Surrogate-model predictions

| Compound | Space group | System | Functional | Result |
|---|---|---|---|---|
| 2H-WS₂ | P6₃/mmc, hexagonal | In–Ga defect pair (In_W–Ga_W) | surrogate HSE | binding energy E_b (E_F at midgap, positive means attraction) -0.62 eV |
| α-quartz SiO2 | P3221 | Be on Si's site next to C on O's site | ML-estimated HSE | binding energy E_b ((Be_Si-C_O) (q = +2) formed from Be_Si (q = 0) + C_O (q = +2), positive means attraction) 7.44 eV |
| α-quartz GeO2 | P3121 | F on O's site next to S on O's site | estimated HSE | binding energy E_b ((F_O-S_O) (q = -1) formed from F_O (q = -1) + S_O (q = 0), positive means attraction) 0.7 eV |
| GaP | - | Li–Li defect pair (Liᵢ–Liᵢ) | surrogate HSE | binding energy E_b ((Liᵢ-Liᵢ) (q = 0) formed from Liᵢ (q = +1) + Liᵢ (q = +1) + 2 e⁻, positive means attraction) -0.13 eV |
| InGaZnO₄ | P2/m, monoclinic | vacancy–Na defect pair (Vac_Zn–Na_In), ordered alloy phase | surrogate HSE | binding energy E_b ((Na_In-Vac_Zn) (q = -4) formed from Na_In (q = -2) + Vac_Zn (q = -2), positive means attraction) -1.31 eV |
| bixbyite In₂O₃ | Ia-3, cubic | O–La defect pair (Oᵢ–La_In) | ML-estimated HSE | binding energy E_b ((La_In-Oᵢ) (q = +2) formed from La_In (q = 0) + Oᵢ (q = +2), positive means attraction) 0.51 eV |
| 2H-MoS₂ | - | O–Mn defect pair (O_S–Mn_Mo) | ML-estimated HSE | binding energy E_b ((Mn_Mo-O_S) (q = +1) formed from Mn_Mo (q = +1) + O_S (q = 0), positive means attraction) -0.02 eV |
| o-HfO₂ | Pca2₁, orthorhombic | Sc–Mo defect pair (Sc_Hf–Mo_Hf) | ML-predicted HSE | binding energy E_b (neutral defects, positive means attraction) 2.74 eV |
| GaN | - | P–Cd defect pair (P_Ga–Cd_Ga) | ML-predicted HSE | binding energy E_b ((Cd_Ga-P_Ga) (q = +1) formed from Cd_Ga (q = -1) + P_Ga (q = +2), positive means attraction) 1.18 eV |
| wurtzite AlN | P63mc | Ca on Al's site next to Se on N's site | ML-estimated HSE | binding energy E_b ((Ca_Al-Se_N) (q = +4) formed from Ca_Al (q = +1) + Se_N (q = +3), positive means attraction) 1.7 eV |
| rutile TiO2 | P42/mnm | La on Ti's site next to interstitial Cr | ML-HSE | binding energy E_b (Fermi level at the host's own trapped hole's level, positive means attraction) 0.12 eV |
| InP | - | vacancy–Ga defect pair (Vac_P–Ga_P) | surrogate HSE | binding energy E_b ((Ga_P-Vac_P) (q = +1) formed from Ga_P (q = 0) + Vac_P (q = +1), positive means attraction) 0.73 eV |